Approximate values from a learned model for known or invented materials

According to ML-DFT-r2SCAN, Ce10Zn5Pt3Au2 (I4/mmm) has a reflectance at a wavelength of 450 nm of 51 %. At the ML-DFT-r2SCAN level, Ba3Pd4Sn4 (C2/m) shows a reflectance at a wavelength of 450 nm of 36 %. According to ML-DFT-r2SCAN, tetragonal ZnRhAu2 (No. 123) has a reflectance at a wavelength of 450 nm of 52 %. According to ML-DFT-r2SCAN, YMgAl2Pt11 (P4) has a reflectance at a wavelength of 450 nm of 62 %. At the ML-DFT-r2SCAN level, orthorhombic Al2Rh3Mn (No. 65) shows a reflectance at a wavelength of 450 nm of 47 %. At the ML-DFT-r2SCAN level, cubic Ti3HfO (No. 221) shows a reflectance at a wavelength of 450 nm of 55 %. At the ML-DFT-r2SCAN level, MnMo3Al2 (Cmmm) shows a reflectance at a wavelength of 450 nm of 55 %. According to ML-DFT-r2SCAN, hexagonal TiP (No. 194) has a reflectance at a wavelength of 450 nm of 45 %.